All results below come from a machine-learned surrogate that estimates what the named method would give; none is a calculation or measurement. Some random noise has been added.

Applied to bulk 2H-WSe2 containing Br occupying one Se site and a single P atom replacing Se as nearest neighbours (remark: all defects neutral), ML-HSE06 gives the defect-defect binding energy as about 1.2 eV.
For the neutral binding energy (referenced to the two isolated neutral defects, positive if pairing is favoured) of the nearest-neighbour pair of an interstitial Ta atom and Cl substituting for O in cuprite Cu2O, ML-HSE06 yields 0.0 eV.
For an adsorbed Fe atom captured by a vacancy on the S sublattice in monolayer MoS2 (remark: all defects neutral), we find the ML-HSE06 defect-defect binding energy to be about 2.21 eV.
In this work, the defect-pair binding energy for monoclinic HfO2 with the Be-on-Hf substitution sitting right next to the Hf monovacancy (remark: all defects neutral) at the ML-HSE06 level is -0.2 eV.
What does ML-HSE06 give for the complex binding energy (sum of the two neutral formation energies minus that of the neutral pair) of the 1NN complex of one Br atom in place of a host O atom with the Sb_O substitutional defect in rutile GeO2? about 1.22 eV.
Modelling one C atom in place of a host N atom with substitutional P on the Al site as its nearest neighbour in AlN with ML-HSE06, one finds that the pairing energy (isolated neutral defects minus neutral pair, positive if bound) is about 5.6 eV.
